Machine-learning estimates (not calculations)

When a-B0.37C0.51N0.12 (density 2.729 g/cm³) is calculated with ML-r2SCAN+rVV10 (remark: a learned potential made the glass), the E is 411 GPa.

When amorphous yttrium boron oxynitride (B/(Y+B) = 0.28, N/(N+O) = 0.11) is calculated with ML-r2SCAN+rVV10 (remark: a learned potential made the glass), the E is 102 GPa.

We ran ML-r2SCAN+rVV10 on amorphous Al55Zr26Mg19 oxynitride with 11% N (remark: a learned potential made the glass) and found that its E is 144 GPa.

When amorphous In43Fe39Hf18 oxide is calculated with ML-r2SCAN+rVV10 (remark: a learned potential made the glass), the E is 111 GPa.